Formula & Theory & Areal energy density of the interface [J/m^2] \\
\hline
α-FeSi2/gallium nitride (10-10) stack & ML-r2SCAN & 1.71 \\